Surrogate-model predictions (not simulated directly):

Within ML-r²SCAN+rVV10, anti-CdI2-structured Ta$_2$C (01$\bar{1}$1) covered by W (110) (remark: this method failed a lab check) is found to have a work of separation W$_{sep}$ of 4.85 J/m^2.
Rb4SrU3O12 (Im-3m) was studied in ML-r2SCAN, where its hole effective mass equals 2.35 mₑ.